# Learned estimates of DFT results for possibly hypothetical materials

With ML-r²SCAN+U, we obtain for Mn₇SiO₁₆ [Cmmm, no. 65] (calculated at 300 K) a lattice thermal conductivity without isotope scattering of 40 W m⁻¹ K⁻¹.
Calculations on ordered Mg₁.₈₇₅Zn₀.₁₂₅C [F4̄3m, no. 216] with ML-DFT (r2SCAN) yield a total (electronic + ionic) dielectric constant of 24.3.
With ML-DFT (r2SCAN), we obtain for Sr5Ge3 on AlGaAs2(001) an areal energy density of the interface of -0.66 J m⁻².
With ML-DFT (r2SCAN), we obtain for the Pd₈Sn₂B (103) surface [Immm, no. 71] a work function of 4.64 eV.
With ML-DFT (r2SCAN), we obtain for Th₂PdSi₃ [Fmmm, no. 69] a predicted band gap of 0.00 eV.
Calculations on KLaO₂ [P6₃/mmc, no. 194] (calculated at 300 K) with ML-DFT (r2SCAN) yield a lattice thermal conductivity without isotope scattering of 4.7 W m⁻¹ K⁻¹.
With ML-r²SCAN+rVV10 with HSE06 band edges, we obtain for Cu(111) on MgAl2O4(001) (spinel structure) a ΦBn of 3.35 eV.
Calculations on Ba12Ni11O33 [R32] with ML-r²SCAN+U yield a K0 of 103 GPa.
With ML-DFT (r2SCAN), we obtain for Sc/Mg-doped SiO₂ glass (19 cation % Sc and 5 cation % Mg) (remark: a learned potential made the glass) a formation energy per atom of -3.03 eV atom⁻¹.
With ML-RPBE, we obtain for the Pd₃Ga₂ (310) surface [Cmcm, no. 63] a DFT-RPBE adsorption energy E_ads of H of -0.13 eV.
Calculations on P-6m2 NbN(10-10) on F-43m BeSe(110) with ML-r²SCAN+rVV10 with HSE06 band edges (remark: this method failed a lab check) yield a ΦBn of 2.36 eV.
With ML-DFT (r2SCAN), we obtain for the (100) surface of CeIr2P2 [C2] a work function of 3.85 eV.